A machine-learned model estimated all of the following values to approximate the stated functional; they are not calculations or measurements. Some random noise has been added.

For the interstitial trapping energy (energy before capture minus energy after, neutral charge states throughout) of an extra Mn atom between lattice sites held at the vacancy-dopant cluster Ge2V in diamond cubic Si (Fd3̄m), surrogate hybrid DFT (HSE06) yields 3.2 eV.
With the surrogate DFT (r2SCAN) functional, the relaxed separation energy per unit area for the Sn(100)-on-Ta-terminated ε-Fe2N-structured Ta2N(0001) interface carrying S at a coverage of 1.33 ML (remark: not checked against measurements) works out to 0.4 J m-2.
Applied to Sc at an interstitial site at the junction of a-Ba0.8La0.2O1.1 and Si(100) (remark: an idealized interface; a learned potential made the glass), surrogate DFT (r2SCAN) gives the dopant segregation energy (positive if the dopant prefers the semiconductor interior to every interface site) as about -2.0 eV.
The binding energy (positive if they attract) (between neutral defects) that surrogate hybrid DFT (HSE06) assigns to a Na interstitial defect neighboring a Pd-for-Al substitution in alpha-aluminum oxide (R-3c) is 1.9 eV.
Method: surrogate hybrid DFT (HSE06); property: binding energy of the complex (neutral defects, positive if bound); structure: Mn on In's site next to S on P's site in zinc-blende InP (F-43m); value: 0.5 eV.
For Ag at an interstitial site at the interface of SiGe(110) with an overlayer of ScNi5 (relaxed from COD 1523295) (remark: an idealized interface), surrogate DFT (r2SCAN) gives the best-site segregation energy (interface minus semiconductor interior) as -2.1 eV.
If surrogate hybrid DFT (HSE06) is used for the Cu interstitial held at a single S2V defect in Ge (remark: all defects neutral), the resulting interstitial trapping energy is 2.8 eV.
Based on surrogate r2SCAN+rVV10, the film-substrate work of separation (including relaxation, with the impurity remaining on the surface where it is more stable) for Ga2O3(100) (β-gallia type) coated with Rh(111), with 8.5e14 atoms/cm² of N at the boundary (remark: this method failed a lab check: a work of adhesion's change between two substrates) is estimated at 0.53 J m-2.
Using surrogate hybrid DFT (HSE06), we find that the trap binding energy (last interstitial only, all species neutral, positive if trapped) for a vacancy with one Te on neighbouring lattice sites in diamond-cubic germanium with the Pt interstitial attached is 3.4 eV.
Within surrogate r2SCAN+rVV10, the interfacial work of separation for a film of Au(111) on Re-terminated rhenium diboride-structured ReB2(0001) with 1.2e15 N atoms per square centimetre at the interface (remark: this method has passed no lab check, and failed one on pairs that react) comes to about 1.53 J m-2.
The surrogate hybrid DFT (HSE06) value of the interstitial binding energy (relative to the existing neutral cluster and a distant neutral interstitial, positive if bound) for the F interstitial bound to the Be2V cluster in diamond cubic Si (Fd-3m) is 2.7 eV.
